A fitted model's guesses for possibly hypothetical materials:

With an ML model of a learned potential, we obtain for Mg₀.₅Ge₀.₃₆Al₀.₁₄O₁.₄₃ glass a density of 3.35 g/cm³. With an ML model of a learned potential, we obtain for amorphous Si77Al23 oxynitride with 12% N a density of 2.42 g/cm³. With an ML model of a learned potential, we obtain for Ge₅Se₃₁Si₂₂Te₄₂ glass a density of 4.09 g/cm³. With an ML model of a learned potential, we obtain for Ga₇S₁₆Se₇Te₇₀ glass a density of 5.23 g/cm³. With an ML model of a learned potential, we obtain for Al₀.₇₇La₀.₁₇Te₀.₀₆O₁.₅₃ glass a density of 3.87 g/cm³. With an ML model of a learned potential, we obtain for AlOxNy glass (N/(N+O) = 0.05) a density of 2.96 g/cm³. With an ML model of a learned potential, we obtain for As₈Sb₂₃Se₅₆Si₁₃ glass a density of 4.33 g/cm³. With an ML model of a learned potential, we obtain for As₄₉Ge₂₂S₂₇Se₂ glass a density of 3.95 g/cm³.